Properties predicted by machine learning for materials that may not exist (not simulated directly)

Ag₃Au₃Ca₂Hf₄ (P4mm) by ML-r2SCAN meta-GGA -> S-wave velocity VS 1.93 km s⁻¹